At the ML-GW (G0W0 from r2SCAN) level, Cs10Si12Ge8O45 (space group P21/c) shows an estimated smallest direct band-gap energy Eg,dir of 7.4 eV.